Ca16Ga3Ni3Rh7Au4 in P31m by ML-r2SCAN → universal anisotropy index A^U 0.5
Ag2Ge3Ru6Au in R-3m by ML-r2SCAN → universal anisotropy index A^U 1.6